Learned estimates of DFT results for real and hypothetical materials (not first-principles results):

ML-r²SCAN+rVV10 run on amorphous Hf48Y31Al21 oxide (remark: a learned potential made the glass) finished: modulus of elasticity = 137 GPa
ML-r²SCAN+rVV10 run on amorphous Si52Ni35Ti13 oxide (remark: a learned potential made the glass) finished: modulus of elasticity = 74 GPa
ML-r²SCAN+rVV10 run on amorphous Hf-Zr-Si-O-N (cation ratio Hf:Zr:Si = 69:20:11, N/(N+O) = 0.14) (remark: a learned potential made the glass) finished: modulus of elasticity = 145 GPa
ML-r²SCAN+rVV10 run on amorphous Zn0.52Bi0.25Ge0.17In0.06Ox (remark: a learned potential made the glass) finished: modulus of elasticity = 68 GPa
ML-r²SCAN+rVV10 run on amorphous Y0.72Ta0.28Ox (remark: a learned potential made the glass) finished: modulus of elasticity = 112 GPa
ML-r²SCAN+rVV10 run on melt-quenched amorphous BCNH (atomic ratio B:C:N:H = 20:16:22:42, mass density 1.856 g cm⁻³) (remark: a learned potential made the glass) finished: modulus of elasticity = 113 GPa
ML-r²SCAN+rVV10 run on amorphous Hf0.48Sr0.39Ti0.13Ox (remark: a learned potential made the glass) finished: modulus of elasticity = 91 GPa
ML-r²SCAN+rVV10 run on amorphous Ta55Zr45 oxide (remark: a learned potential made the glass) finished: modulus of elasticity = 111 GPa